# Learned estimates of DFT results for real and hypothetical materials

ML-r²SCAN+rVV10 run on Zn(0001) on LaScO3(100) (orthorhombic perovskite structure) finished: spacing = 2.33 Å
ML-r²SCAN+rVV10 run on MoB(112)/Ti(0001) interface finished: spacing = 1.64 Å
ML-r²SCAN+rVV10 run on PtSi(111)/Zn(0001) interface finished: spacing = 1.80 Å
ML-r²SCAN+rVV10 run on NiAl(110) on Mo2N(101) (anti-anatase structure) finished: spacing = 1.71 Å
ML-r²SCAN+rVV10 run on B-terminated ScB2(11−21)/CuAu(101) interface finished: spacing = 1.57 Å
ML-r²SCAN+rVV10 run on TiSi(210)/Be(0001) interface finished: spacing = 1.74 Å
ML-r²SCAN+rVV10 run on Y2Si2O7(111)/Mg(0001) interface finished: spacing = 1.80 Å
ML-r²SCAN+rVV10 run on BaWO4(101)/Al(001) interface finished: spacing = 2.33 Å
ML-r²SCAN+rVV10 run on Ni(001) on VN(001) (rock salt structure) finished: spacing = 1.83 Å
ML-r²SCAN+rVV10 run on NiGe(111)/Co(0001) interface finished: spacing = 1.90 Å
ML-r²SCAN+rVV10 run on TiB(101)/Pt(001) interface finished: spacing = 1.44 Å
ML-r²SCAN+rVV10 run on Fe(110) on WO2(111) (tugarinovite structure) finished: spacing = 1.60 Å